Output of a DFT surrogate for materials that may not exist (not simulated directly).

With ML-DFT (r2SCAN), we obtain for Lu₃Y₅Te₁₂ (P1, No. 1) a universal elastic anisotropy index of 0.31.
Calculations on PtNb2 (Fm-3m) with ML-DFT (r2SCAN) yield a universal elastic anisotropy index of 0.38.
With ML-DFT (r2SCAN), we obtain for CrRh₆Ag (P4/mmm, No. 123) a universal elastic anisotropy index of 0.53.
Calculations on Ac₅Y₃O₁₂ (Imm2, No. 44) with ML-DFT (r2SCAN) yield a universal elastic anisotropy index of 0.180.
With ML-r2SCAN+U, we obtain for Fe2TiV3(SO4)6 (P1) a universal elastic anisotropy index of 0.49.
Calculations on Ti₃CdC₂ (P3m1, No. 156) with ML-DFT (r2SCAN) yield a universal elastic anisotropy index of 0.82.
Calculations on CaPt₃Ni₂ (P6/mmm, No. 191) with ML-DFT (r2SCAN) yield a universal elastic anisotropy index of 0.098.
With ML-r2SCAN+U, we obtain for Sr8Ge3RuO16 (I4/mmm) a universal elastic anisotropy index of 0.063.